Estimated by a model fitted to DFT

Formula; Space group; Case; Method; Result
4H-SiC; -; Ni substituting for Si and the B_Si substitutional defect side by side; ML-HSE06; defect-pair binding energy for B_Si(-1) + Ni_Si(0) → B_Si–Ni_Si(-1) 0.2 eV
α-GaN; -; Cd_Ga-Ni_i complex; ML-predicted HSE06; binding energy when E_F lies at the conduction band's bottom 0.33 eV
romarchite (SnO); -; complex of C at a Sn site and substitutional Ta on the Sn sublattice; ML-predicted HSE06; charge-conserving binding energy for C_Sn(0) + Ta_Sn(+1) → C_Sn–Ta_Sn(+1) 0.3 eV
crystalline InGaZnO4, with Ga and Zn ordered in rows; -; vacant In site with the In monovacancy as its nearest neighbour; ML-HSE06; energy gain upon v_In(-2) + v_In(-2) → v_In–v_In(-4) -0.25 eV
HfO2; Pca21; Sn on the Hf sublattice with substitutional Te on the O site as its nearest neighbour; ML-estimated HSE06; energy released by the reaction Sn_Hf(0) + Te_O(+2) → Sn_Hf–Te_O(+2) 0.62 eV
β-Ga2O3; -; Y on Ga's site next to a vacancy of O; ML-estimated HSE06; binding energy of the complex formed via Y_Ga(0) + v_O(0) → Y_Ga–v_O(0) -0.02 eV
diamond; -; Mg atom occupying a C site paired with an extra, interstitial Ni atom; ML-predicted HSE06; binding energy for E_F pinned at the valence band's top 2.5 eV
zinc-blende GaAs; -; extra, interstitial H atom paired with an extra, interstitial N atom; ML-HSE06; binding energy of the pair in charge state 0 1.93 eV
zinc-blende InP; -; As_In-Lu_In pair; ML-estimated HSE06; pair binding energy at total charge +1 0.13 eV
BN; F-43m; Mo on B's site next to interstitial Mn; estimated HSE06; pair binding energy at total charge -2 2.06 eV
hexagonal La2O3; P-3m1; B_La-Hf_La complex; ML-predicted HSE06; binding energy evaluated at mid-gap 0.49 eV
bixbyite In2O3; -; Ti substituting for In and one Mn atom in an interstitial position side by side; ML-predicted HSE06; binding energy for Ti_In(+1) + Mn_i(0) → Ti_In–Mn_i(+1) 0.17 eV
α-quartz SiO2; -; complex of N on the O sublattice and a single Cu interstitial at nearest-neighbour separation; ML-HSE06; defect-pair binding energy for N_O(0) + Cu_i(+2) → N_O–Cu_i(+2) 0.68 eV
cubic Y2O3; Ia-3; nearest-neighbour pair of interstitial Na and the C-on-O substitution; surrogate HSE06; binding energy (positive if they attract) (C_O(+1) + Na_i(+1) → C_O–Na_i(+2)) -0.02 eV
zinc-blende ZnSe; F-43m; C_Se-Hf_Zn complex; surrogate HSE06; fixed-charge binding energy for C_Se(-1) + Hf_Zn(+2) → C_Se–Hf_Zn(+1) 1.34 eV
zincite (ZnO); -; V_Zn vacancy next to an extra, interstitial lithium atom; ML-predicted HSE06; stabilization energy of the pair in v_Zn(0) + Li_i(+1) → v_Zn–Li_i(+1) 1.16 eV
monoclinic ZrO2; -; substitutional Se on the O site as a nearest neighbour of Sb at a site normally held by Zr; estimated HSE06; equilibrium binding energy at the conduction band's bottom 0.41 eV
α-Al2O3; -; Fe_Al substitution next to a Fe_Al substitution; ML-predicted HSE06; fixed-charge binding energy for Fe_Al(-2) + Fe_Al(-2) → Fe_Al–Fe_Al(-4) -0.81 eV
silicon; -; complex of Se on the Si site and an extra, interstitial H atom; ML-predicted HSE06; binding energy associated with Se_Si(+1) + H_i(-1) → Se_Si–H_i(0) 1.42 eV
HfZrO4; Pc; interstitial Mn atom as a nearest neighbour of N at a site normally held by O, an ordered alloy; ML-estimated HSE06; binding energy of the -1 complex 0.28 eV
alpha-quartz GeO2; -; Ca_Ge-Si_O pair; estimated HSE06; pair binding energy at total charge +4 7.21 eV
wurtzite AlN; P63mc; nearest-neighbor pair of P replacing an Al atom and a C atom occupying a N site; surrogate HSE06; energy released by the reaction C_N(-1) + P_Al(+2) → C_N–P_Al(+1) 2.39 eV
zinc-blende ZnS; F-43m; complex of Sr substituting for Zn and the W_Zn substitutional defect at nearest-neighbour separation; estimated HSE06; binding energy of the pair in charge state 0 0.16 eV
diamond-cubic Ge; Fd-3m; Mn interstitial beside substitutional Co on the Ge sublattice; estimated HSE06; binding energy (positive if they attract) (between neutral defects) 1.21 eV